Machine-learning estimates, not calculations

ML-estimated r²SCAN+rVV10 predicts that the hexagonal ScTe(10-10)/tetragonal Hf2Si(101) interface has a W_sep of 1.3 J/m².
ML-estimated r²SCAN+rVV10 gives the hexagonal Be(0001)/orthorhombic SrSnO3(010) interface (remark: this method failed a lab check: work of separation) a W_sep of 2.5 J/m².
ML-estimated r²SCAN+rVV10 predicts that Fm-3m Au(100) on P63/mmc Ti2AlN(0001) has a W_sep of 4.5 J/m².
ML-estimated r²SCAN+rVV10 gives Fm-3m Au(111) on Fd-3m Fe3O4(100) a W_sep of 1.6 J/m².
ML-estimated r²SCAN+rVV10 gives the hexagonal Ru(10-10)/rhombohedral InF3(10-14) interface (remark: this method failed a lab check: work of separation) a W_sep of 1.5 J/m².
ML-estimated r²SCAN+rVV10 gives Na(110)/orthorhombic perovskite-structured YAlO3(010) (remark: this method failed a lab check: a work of adhesion's change between two substrates) a W_sep of 1.8 J/m².
ML-estimated r²SCAN+rVV10 predicts that the cubic YB12(100)/orthorhombic Ni2Ge(100) interface has a W_sep of 3.3 J/m².
ML-estimated r²SCAN+rVV10 gives the cubic Ag(100)/hexagonal Zr(10-11) interface a W_sep of 2.9 J/m².
ML-estimated r²SCAN+rVV10 predicts that Al(001) on Ti-ended Ti2AlN(0001) (211 MAX structure) (remark: this method has passed no lab check, and failed one on pairs that react) has a W_sep of 4.1 J/m².
ML-estimated r²SCAN+rVV10 predicts that the cubic Co2MnGa(100)/cubic UO3(100) interface (remark: this method failed a lab check: work of separation) has a W_sep of 2.2 J/m².
ML-estimated r²SCAN+rVV10 predicts that the cubic Ag(110)/cubic CuS2(110) interface has a W_sep of 1.4 J/m².
ML-estimated r²SCAN+rVV10 gives the orthorhombic V6Si5(010)/hexagonal NiAs(10-10) interface a W_sep of 2.7 J/m².
ML-estimated r²SCAN+rVV10 gives P21/m MoTe2(001) on P63mc GaN(10-10) (remark: this method failed a lab check: work of separation) a W_sep of 0.5 J/m².
ML-estimated r²SCAN+rVV10 predicts that the tetragonal TiGa3(112)/tetragonal CaZnF4(001) interface (remark: this method failed a lab check: work of separation) has a W_sep of 0.9 J/m².
ML-estimated r²SCAN+rVV10 gives the monoclinic Al2Ge2O7(100)/trigonal AgScSe2(10-12) interface a W_sep of 0.7 J/m².
ML-estimated r²SCAN+rVV10 predicts that the rhombohedral MgPSe3(0001)/tetragonal Ca4Bi2O(001) interface has a W_sep of 0.4 J/m².
ML-estimated r²SCAN+rVV10 gives the orthorhombic CuTe(001)/cubic Ac(110) interface a W_sep of 1.7 J/m².
ML-estimated r²SCAN+rVV10 gives the monoclinic Nb2Se(100)/orthorhombic HfSi(001) interface a W_sep of 2 J/m².
ML-estimated r²SCAN+rVV10 gives the tetragonal NbIr(101)/cubic ScS(100) interface a W_sep of 2.1 J/m².
ML-estimated r²SCAN+rVV10 predicts that C2/m Nb2Se(001) on Fm-3m TiC(100) has a W_sep of 1.3 J/m².
ML-estimated r²SCAN+rVV10 predicts that the hexagonal Pt2B(0001)/cubic Rb2S(111) interface (remark: this method failed a lab check: work of separation) has a W_sep of 0.5 J/m².
ML-estimated r²SCAN+rVV10 gives the tetragonal Ta2B(211)/cubic TiN(100) interface a W_sep of 2.5 J/m².
ML-estimated r²SCAN+rVV10 predicts that P4/mbm Ta3B2(100) on I41/amd ZrSiO4(100) (remark: this method failed a lab check: work of separation) has a W_sep of 2.1 J/m².
ML-estimated r²SCAN+rVV10 gives the cubic PrMg2(111)/cubic YbIn(111) interface a W_sep of 2 J/m².
ML-estimated r²SCAN+rVV10 predicts that the cubic Au(111)/cubic Rb2TeCl6(111) interface (remark: this method failed a lab check: work of separation) has a W_sep of 0.4 J/m².
ML-estimated r²SCAN+rVV10 gives the orthorhombic Cu2SnTe3(010)/cubic BeS(110) interface (remark: this method failed a lab check: work of separation) a W_sep of 0.2 J/m².
ML-estimated r²SCAN+rVV10 predicts that the W(100) [Im-3m]/tetragonal CoSn2(101) interface has a W_sep of 3.7 J/m².
ML-estimated r²SCAN+rVV10 predicts that the tetragonal Ti5Te4(110)/trigonal SiO2(10-10) interface (remark: this method failed a lab check: work of separation) has a W_sep of 1.6 J/m².
ML-estimated r²SCAN+rVV10 predicts that the monoclinic Cu6Sn5(001)/rhombohedral GeTe(11-20) interface (remark: this method failed a lab check: work of separation) has a W_sep of 1.1 J/m².
ML-estimated r²SCAN+rVV10 gives the cubic LiI(110)/cubic BN(110) interface a W_sep of 0.4 J/m².
ML-estimated r²SCAN+rVV10 predicts that the orthorhombic Ti3B4(001)/trigonal CaMg2Sb2(10-11) interface (remark: this method failed a lab check: work of separation) has a W_sep of 1.3 J/m².
ML-estimated r²SCAN+rVV10 gives Pnnm CaCl2(010) on Cmcm BaPdS2(110) a W_sep of 0.5 J/m².